Estimates for ideal, clean interfaces

| crystal | theory | remark | result |
|---|---|---|---|
| I4/mcm Ta2B(001) on P-3m1 BaMg2Bi2(0001) | surrogate r2SCAN+rVV10 | this method failed a lab check: work of separation | work of separation (WoS) 1.77 J m⁻² |
| Fm-3m Al(111) on F-43m InAs(111)A | surrogate r2SCAN+rVV10 | this method failed a lab check: work of separation | work of separation (WoS) 1.07 J m⁻² |
| Fm-3m Cu(100) on Pmn21 Cu2ZnSiS4(010) | surrogate r2SCAN+rVV10 | this method failed a lab check: work of separation | work of separation (WoS) 1.14 J m⁻² |
| Fd-3m LiGa(110) on I41/amd LuPO4(100) | surrogate r2SCAN+rVV10 | this method failed a lab check: work of separation | work of separation (WoS) 1.04 J m⁻² |
| tetragonal CuAl₂(110)/trigonal Ge₂Sb₂Te₅(0001) interface | surrogate r2SCAN+rVV10 | this method failed a lab check: work of separation | work of separation (WoS) 0.63 J m⁻² |
| hexagonal Zr₃Al₃C₅(0001)/tetragonal Ba₂ZnN₂(110) interface | surrogate r2SCAN+rVV10 | this method failed a lab check: work of separation | work of separation (WoS) 1.53 J m⁻² |
| hexagonal Ru(101̄0)/orthorhombic AlO₂H(100) interface | surrogate r2SCAN+rVV10 | this method failed a lab check: work of separation | work of separation (WoS) 1.01 J m⁻² |
| P212121 Ag2SiO3(001) on F-43m AlP(110) | surrogate r2SCAN+rVV10 | - | work of separation (WoS) 1.39 J m⁻² |
| hexagonal Zr₅Si₃(101̄1)/tetragonal CuAl₂(101) interface | surrogate r2SCAN+rVV10 | - | work of separation (WoS) 3.56 J m⁻² |
| B2 PrCd(110)/orthorhombic ZnGeN₂(100) interface | surrogate r2SCAN+rVV10 | this method failed a lab check: work of separation | work of separation (WoS) 2.57 J m⁻² |
| Fe(110)/β-gallia-structured Ga₂O₃(100) interface | surrogate r2SCAN+rVV10 | this method failed a lab check: a work of adhesion's change between two substrates | interfacial cleavage energy 1.39 J m⁻² |
| cubic LaPb₃(110)/tetragonal Ta₅Si₃(110) interface | surrogate r2SCAN+rVV10 | - | work of separation (WoS) 2.48 J m⁻² |
| P21/m Ta2Se3(10-1) on P4132 Nb3Al2C(110) | surrogate r2SCAN+rVV10 | - | work of separation (WoS) 1.58 J m⁻² |
| Pnma MoGe2(001) on R-3m Sr2NBr(10-14) | surrogate r2SCAN+rVV10 | this method failed a lab check: work of separation | work of separation (WoS) 1.12 J m⁻² |
| P63/mcm Nb5N6(0001) on P-3m1 CaI2(0001) | surrogate r2SCAN+rVV10 | this method failed a lab check: work of separation | work of separation (WoS) 0.6 J m⁻² |
| cubic NiMnSb(110)/cubic CaTe(100) interface | surrogate r2SCAN+rVV10 | this method failed a lab check: work of separation | work of separation (WoS) 0.69 J m⁻² |